{"compound": "Cr18Fe3Mo5Ni10", "space_group": "P21/m", "method": "ML-r2SCAN", "plasma frequency [eV]": 1.76}
{"compound": "Mg2Pd5Sn4Sr4Zn21", "space_group": "C2/m", "method": "ML-r2SCAN", "plasma frequency [eV]": 3.48}